# Neural-network predictions for real and hypothetical materials

Task: estimate the ML-DFT-r2SCAN result for TaNi7Pd4 in P-62m.
Answer: magnetic polarization J 0.272 T

Task: estimate the ML-DFT-r2SCAN result for Pd2AgTi in P21/c.
Answer: maximum plasma frequency 3.71 eV

Task: estimate the ML-DFT-r2SCAN result for MgCu4Sn-type Ni4MgPr.
Answer: energy of the lowest plasmon mode 10.8 eV

Task: estimate the ML-DFT-r2SCAN result for Bi4PtNiCa2 in No. 38.
Answer: E_coh (SOC) 3.13 eV per atom

Task: estimate the ML-DFT-r2SCAN result for Ga2Cu5Sr in No. 71.
Answer: maximum plasma frequency 6.34 eV

Q: What does ML-r2SCAN shifted to the HSE06 gap give for SnSrTl2F6 in No. 1?
A: The refractive index at 589 nm is 1.84.

Q: What does ML-DFT-r2SCAN give for Cu2MgSr2TlO7 in No. 25?
A: The elastic tensor component C11 is 209 GPa.

Task: estimate the ML-r2SCAN+rVV10 result for TiSiS6 in C2/m.
Answer: density-of-states mass of conduction electrons 1.53 m0